Machine-learning estimates, not calculations

Q: What does ML-estimated HSE06 give for Zr on the C sublattice paired with O at a site normally held by C at nearest-neighbour distance in diamond?
A: The fixed-charge binding energy for O_C(-1) + Zr_C(0) → O_C–Zr_C(-1) is 4.46 eV.

Q: What does ML-predicted HSE06 give for the C_i-Cl_i pair in diamond cubic Si (Fd-3m)?
A: The binding energy of the -1 complex is 2.23 eV.

Q: What does ML-estimated HSE06 give for a hydrogen interstitial beside a barium atom occupying a zinc site in wurtzite ZnO?
A: The complex binding energy for total charge +1 is 0.28 eV.

Q: What does ML-estimated HSE06 give for N on P's site next to interstitial F in zinc-blende InP (F-43m)?
A: The energy lowering upon pairing, N_P(0) + F_i(-1) → N_P–F_i(-1) is 0.31 eV.